Estimated by a model fitted to DFT

1. hexagonal WC(10-10) on hexagonal CdS(10-10): estimated r2SCAN+rVV10 (remark: this method failed a lab check: work of separation) separation work 1.1 J m-2
2. P63/mmc Cd(10-10) on Pm-3m CuAu3(100): estimated r2SCAN+rVV10 separation work 2.2 J m-2
3. Fe(110)/WO2(111): estimated r2SCAN+rVV10 (remark: this method has passed no lab check, and failed one on pairs that react) ideal work of separation (W_sep) 2.6 J m-2
4. SiC(110) [F-43m] on orthorhombic RbO(011): estimated r2SCAN+rVV10 separation work 0.5 J m-2
5. hexagonal YSi2(10-10) on cubic TaC(100): estimated r2SCAN+rVV10 separation work 1.5 J m-2
6. tetragonal Ti2N(110) on rhombohedral Tl2O(0001): estimated r2SCAN+rVV10 (remark: this method failed a lab check: work of separation) separation work 1.6 J m-2
7. cubic V3Si(100) on tetragonal K2MgH4(001): estimated r2SCAN+rVV10 (remark: this method failed a lab check: work of separation) separation work 0.8 J m-2
8. orthorhombic Mo2C(101) on H-phase Ti2AlN(0001): estimated r2SCAN+rVV10 separation work 4.9 J m-2
9. Ir(111) on GeO2(100) (rutile structure): estimated r2SCAN+rVV10 (remark: this method failed a lab check: a work of adhesion's change between two substrates) ideal work of separation (W_sep) 1 J m-2
10. orthorhombic Pd7Se4(100) on B2 HoHg(110): estimated r2SCAN+rVV10 separation work 2.9 J m-2
11. Pm-3m YAg(110) on P63/mmc Sr(0001): estimated r2SCAN+rVV10 separation work 1.3 J m-2
12. orthorhombic NiSi(001) on tetragonal TaP(001): estimated r2SCAN+rVV10 separation work 4.5 J m-2